Estimates, from a fitted model

# ML-estimated Youngs modulus [GPa]; ML-estimated Debye temperature [kelvin]; ML-estimated shear modulus μ [GPa]; ML-estimated thermal conductivity k [W/(cm K)]; ML-estimated bulk modulus [GPa]
Pd4Sb10.01Sn1.99 = 90 203 30.4 0.113 78
CaMnAs = 90 307 37.1 0.0490 56
LuAu2 = 130 219 49.5 0.59 120
Zn2CuP2O8 = 100 427 37.5 0.0303 77
Ba2YNi3O7 = 150 377 60 0.0328 120
ZrC2S2O3 = 26 238 10.4 0.0417 18
Zr3Sc2Hg3C2 = 170 308 68 0.082 120
Ti4NbSbC4 = 280 567 115 0.191 170